# Neural-network predictions for known or invented materials

Task: estimate the ML-r²SCAN result for Ba4AuSi [C2/c].
Answer: reflectance at 450 nm 37.5 %

Q: What does ML-r²SCAN give for Ba2Mo3N3 [P-6m2]?
A: The reflectance at 450 nm is 42.8 %.

Task: estimate the ML-r²SCAN result for Mo₂W₃Nb₂ [R-3m, No. 166].
Answer: reflectance at 450 nm 55.9 %

Task: estimate the ML-r²SCAN result for Zn₃AuLa₂Ge₄ [P-4m2, No. 115].
Answer: reflectance at 450 nm 57.6 %